These calculated values have been blurred a little, so none is exact

Within approximate HSE06, Al substituting for C immediately neighbouring the H interstitial in diamond is found to have an energy released by the reaction Al_C(-1) + H_i(-1) → Al_C–H_i(-2) of -1.32 eV.
Within approximate HSE06, the nearest-neighbour pair of Ta on the Hf sublattice and substitutional Sc on the Hf site in monoclinic HfO2 [P21/c] is found to have a stabilization energy of the pair in Sc_Hf(-1) + Ta_Hf(-1) → Sc_Hf–Ta_Hf(-2) of -0.36 eV.
Within approximate HSE06, a vacant Te site beside substitutional In on the Cd sublattice in zinc-blende CdTe is found to have a binding energy at E_F = the valence band's top of -0.83 eV.
A nearest-neighbor pair of substitutional Al on the Y sublattice and Al at an Y site in cubic Y2O3 [Ia-3] was studied in approximate HSE06, where its pair binding energy at total charge 0 equals 0.73 eV.
Ga on Zn's site next to a vacancy of O in wurtzite ZnO was studied in approximate HSE06, where its binding energy in the neutral charge state equals -0.76 eV.
A vacancy on the Hf sublattice directly beside a single O vacancy in Hf0.5Zr0.5O2 in hafnia's polar orthorhombic form, with Hf and Zr in alternate (001) planes was studied in approximate HSE06 (remark: v_Hf–v_O(-6) may not be converged; v_Hf can rearrange into a lower defect), where its stabilization energy of the pair in v_Hf(-4) + v_O(-2) → v_Hf–v_O(-6) equals -0.57 eV.
Within approximate HSE06, La on Sr's site next to La on Sr's site in tetragonal SrTiO3 (remark: sensitive to the host's soft mode; the perfect host can distort, which the reference lacks) is found to have a charge-conserving binding energy for La_Sr(+1) + La_Sr(+1) → La_Sr–La_Sr(+2) of -0.05 eV.
Within approximate HSE06, a complex of substitutional Ga on the Zn sublattice and Hf replacing an In atom in InGaZnO4 [P2/m] (an ordered alloy) is found to have a binding energy (positive if they attract) (Ga_Zn(+1) + Hf_In(+1) → Ga_Zn–Hf_In(+2)) of -0.13 eV.
Sn on In's site next to Zn on Ga's site in CuAu-I ordered InGaAs2 (an ordered alloy) was studied in approximate HSE06, where its binding energy (positive if they attract) (between neutral defects) equals 0.44 eV.
Mg on the Al sublattice in the first coordination shell of N occupying one O site in rhombohedral LaAlO3 [R-3c] was studied in approximate HSE06, where its stabilization energy of the pair in Mg_Al(-1) + N_O(+3) → Mg_Al–N_O(+2) equals 0.48 eV.
The nearest-neighbour pair of F occupying one O site and H at an interstitial site in α-Al2O3 was studied in approximate HSE06, where its stabilization energy of the pair in F_O(-1) + H_i(-1) → F_O–H_i(-2) equals 0.8 eV.
Within approximate HSE06, the H_i defect directly beside the C-on-B substitution in cubic BN is found to have a pair binding energy (C_B(+1) + H_i(0) → C_B–H_i(+1)) of 0.8 eV.
B on Al's site next to Li on Al's site in wurtzite AlN was studied in approximate HSE06, where its binding energy of the -2 complex equals -0.23 eV.
Within approximate HSE06, a nearest-neighbor pair of the S vacancy and substitutional Re on the W sublattice in bulk 2H-WS2 (remark: the donor level of Re_W is probably too deep) is found to have a binding energy with the Fermi level at the conduction band's bottom of 1.16 eV.
Within approximate HSE06, a nearest-neighbor pair of the Ga vacancy and Zr substituting for Ga in beta-Ga2O3 [C2/m] (remark: Zr_Ga–v_Ga can rearrange into a lower defect; v_Ga can rearrange into a lower defect) is found to have a charge-neutral pair binding energy of 3.33 eV.
Within approximate HSE06, a complex of titanium in place of one magnesium atom and an extra, interstitial hydrogen atom in rock-salt MgO is found to have a binding energy (positive if they attract) (Fermi level at the conduction band's bottom) of 1.35 eV.
Within approximate HSE06, a complex of a Sc atom occupying a Ga site and a Be interstitial in hexagonal GaN is found to have a binding energy when E_F lies at the conduction band's bottom of -0.02 eV.
Within approximate HSE06, the nearest-neighbour configuration of a single C atom replacing O and substitutional C on the O site in monoclinic ZrO2 (remark: a level of C_O–C_O may be missing) is found to have a binding energy (positive if they attract) (C_O(+1) + C_O(+3) → C_O–C_O(+4)) of 4.74 eV.
Within approximate HSE06, germanium in place of one silicon atom next to a Sn_Si substitution in diamond cubic Si [Fd-3m] is found to have a binding energy evaluated at the valence band's top of 0.07 eV.
Within approximate HSE06, one N atom in place of a host O atom and N on the O sublattice side by side in bixbyite Sc2O3 (remark: the host may rearrange around N_O–N_O(+4)) is found to have a binding energy of the +4 complex of 2.62 eV.
The O_i defect and the O interstitial side by side in diamond-cubic Ge was studied in approximate HSE06, where its binding energy of the neutral pair equals 0.41 eV.
C at a site normally held by Si in the first coordination shell of N at a site normally held by O in α-quartz SiO2 was studied in approximate HSE06, where its binding energy of the neutral pair equals 1.32 eV.
The Cl-on-C substitution as a nearest neighbour of H at an interstitial site in 4H-SiC was studied in approximate HSE06, where its stabilization energy of the pair in Cl_C(+1) + H_i(-1) → Cl_C–H_i(0) equals 1.76 eV.